These calculated values have been blurred a little, so none is exact

beta-Si3N4 in P63/m, C on N's site next to Hf on Si's site by approximate HSE06 hybrid DFT (remark: some electrons of C_N–Hf_Si(-2) may be the host's own) => transition level below conduction band (-1/-2) 0.79 eV
zinc-blende SiGe, defect pair of a P substitutional on Ge and a P substitutional on Si, ordered arrangement of the alloy atoms by approximate HSE06 hybrid DFT (remark: P_Ge–P_Si can rearrange into a lower defect) => transition level below conduction band (+1/0) 0.7 eV